Surrogate-model predictions for materials that may not exist (not simulated directly)

With ML-r²SCAN+rVV10, we obtain for amorphous Zr81Ca19 oxynitride with 50% N (remark: a learned potential made the glass) a density (d) of 5.04 g/cm³.
With ML-r²SCAN with HSE06 band edges, we obtain for Na incorporated on the Sr sublattice in Sr(NO3)2 (Pa-3, No. 205) (remark: further charges may be stable) a (0/-) level relative to the valence band maximum of 2.12 eV.
With ML-r²SCAN+D3, we obtain for a-GaSiAsSeS (atomic ratio Ga:Si:As:Se:S = 13:21:16:31:19) (remark: a learned potential made the glass) a per-atom formation energy of -0.36 eV/atom.
With ML-r2SCAN, we obtain for Mg2MnSe3 (Cccm, No. 66) a static relative permittivity of 12.0.
Calculations on Mo3Ge2 (P4/mbm, No. 127) with ML-r2SCAN yield an E_form of 0.02 eV/atom.
With ML-r²SCAN+rVV10, we obtain for a-Al–La–Hf–O–N (29.9 at.% Al, 7.9 at.% La, 3.7 at.% Hf, 47.4 at.% O and 11.1 at.% N) (remark: a learned potential made the glass) a density (d) of 4.62 g/cm³.
Calculations on interstitial F in GaF3 (R-3c) with ML-r²SCAN with HSE06 band edges (remark: further charges may be stable) yield a (0/-) level relative to the valence band maximum of 3.63 eV.
Calculations on RhSn on Ge(001) with ML-r2SCAN yield an interfacial energy of 0.72 J m⁻².